Estimates for ideal, clean interfaces

With ML-estimated r2SCAN+rVV10, we obtain for the fcc Ag(100)/rhombohedral PtTe(0001) interface a W_sep of 1.19 J/m^2.
With ML-estimated r2SCAN+rVV10, we obtain for the rock-salt TbTe(100)/rhombohedral PdCoO2(0001) interface a W_sep of 3.81 J/m^2.
With ML-estimated r2SCAN+rVV10, we obtain for the tetragonal Sr4P2O(001)/cubic SrSe(100) interface a W_sep of 0.61 J/m^2.
Calculations on the Pt(001)–HfSi(111) interface with ML-estimated r2SCAN+rVV10 (remark: this method has passed no lab check, and failed one on pairs that react) yield a W_sep of 5.11 J/m^2.
Calculations on C2/m Hf2Te(001) on Pm-3m NbRh3(100) with ML-estimated r2SCAN+rVV10 yield a W_sep of 2.69 J/m^2.
Calculations on the body-centered tetragonal In(101)/orthorhombic Pd2B(101) interface with ML-estimated r2SCAN+rVV10 yield a W_sep of 2.22 J/m^2.
Calculations on Immm V3B4(001) on Ia-3 Y2O3(110) with ML-estimated r2SCAN+rVV10 (remark: this method failed a lab check: work of separation) yield a W_sep of 1.84 J/m^2.
Calculations on the tetragonal CuMnAs(001)/tetragonal Y2BiO2(001) interface with ML-estimated r2SCAN+rVV10 yield a W_sep of 2.57 J/m^2.
Calculations on the rhombohedral Bi(0001)/tetragonal TaMoN(001) interface with ML-estimated r2SCAN+rVV10 yield a W_sep of 0.83 J/m^2.
With ML-estimated r2SCAN+rVV10, we obtain for the orthorhombic W2C(010)/orthorhombic Al4CO4(110) interface (remark: this method failed a lab check: work of separation) a W_sep of 2.02 J/m^2.
With ML-estimated r2SCAN+rVV10, we obtain for the rhombohedral LiPb(10-11)/monoclinic ZnV2O6(201) interface (remark: this method failed a lab check: work of separation) a W_sep of 1.99 J/m^2.
Calculations on the tetragonal InGaP2(100) [zincblende (110)]/β-KBiS2(10-14) interface with ML-estimated r2SCAN+rVV10 yield a W_sep of 0.65 J/m^2.